# Approximate values from a learned model for real and hypothetical materials (not simulated directly)

Within ML-r2SCAN+rVV10 shifted to the HSE06 gap, triclinic C₁₅H₁₈O₂ (P-1) is found to have a linear absorption coefficient (direct transitions, 589 nm) of 0.0 per μm.
Within ML-r2SCAN+rVV10 shifted to the HSE06 gap, C8H8Br4 (P21/c) is found to have a linear absorption coefficient (direct transitions, 589 nm) of 0.0 per μm.
SrSO3 (Ama2) was studied in ML-r2SCAN shifted to the HSE06 gap, where its linear absorption coefficient (direct transitions, 589 nm) equals 0.0 per μm.
tetragonal Zn₂InTaAs₄ (I-42m) was studied in ML-r2SCAN shifted to the HSE06 gap, where its linear absorption coefficient (direct transitions, 589 nm) equals 8.2 per μm.
monoclinic ordered Rb₀.₅Li₀.₅GdMo₂O₈ (C2/c) was studied in ML-r2SCAN shifted to the HSE06 gap, where its linear absorption coefficient (direct transitions, 589 nm) equals 0.0 per μm.
Within ML-r2SCAN+rVV10 shifted to the HSE06 gap, monoclinic RbLuGeSe₃ (P2₁/m) is found to have a linear absorption coefficient (direct transitions, 589 nm) of 5.3 per μm.
rhombohedral LiPaCO (R-3m) was studied in ML-r2SCAN shifted to the HSE06 gap, where its linear absorption coefficient (direct transitions, 589 nm) equals 13.1 per μm.
Within ML-r2SCAN+U+rVV10 shifted to the HSE06 gap, triclinic WBa₂F₄ (P-1) is found to have a linear absorption coefficient (direct transitions, 589 nm) of 1.0 per μm.
Within ML-r2SCAN shifted to the HSE06 gap, Na5Ho4Zr4O16F (I-4) is found to have a linear absorption coefficient (direct transitions, 589 nm) of 0.0 per μm.
CaC2I2 (C2/m) was studied in ML-r2SCAN shifted to the HSE06 gap + SOC, where its linear absorption coefficient (direct transitions, 589 nm) equals 0.1 per μm.
Within ML-r2SCAN+rVV10 shifted to the HSE06 gap, monoclinic C₉H₁₁BrFe₂O₃ (C2/m) is found to have a linear absorption coefficient (direct transitions, 589 nm) of 0.0 per μm.
Within ML-r2SCAN shifted to the HSE06 gap, tetragonal KLaW₂O₈ (I-4) is found to have a linear absorption coefficient (direct transitions, 589 nm) of 0.0 per μm.
Within ML-r2SCAN+U shifted to the HSE06 gap, triclinic ordered K₀.₅Rb₁.₅RaSr₃Bi₂O₁₂ (P1) is found to have a linear absorption coefficient (direct transitions, 589 nm) of 0.0 per μm.
Within ML-r2SCAN shifted to the HSE06 gap + SOC, orthorhombic K₃PrBr₆ (Pmmn) is found to have a linear absorption coefficient (direct transitions, 589 nm) of 0.0 per μm.
Within ML-r2SCAN+rVV10 shifted to the HSE06 gap, Rb2ZnCl4 (Pnma) is found to have a linear absorption coefficient (direct transitions, 589 nm) of 0.0 per μm.
rhombohedral ordered Cs₂.₅Na₀.₅PBr₆ (R-3m) was studied in ML-r2SCAN+rVV10 shifted to the HSE06 gap, where its linear absorption coefficient (direct transitions, 589 nm) equals 0.0 per μm.